# Predictions of a model fitted to DFT for known or invented materials

When bilayer Re3Te4Cl is calculated with ML-r²SCAN+rVV10 (remark: this method failed a lab check), the reversible work of separation per unit interface area is 0.341 J m⁻².
We ran ML-r²SCAN on the Rb1 Zn2(110) surface (space group Fd-3m) and found that its workfunction is 2.42 eV.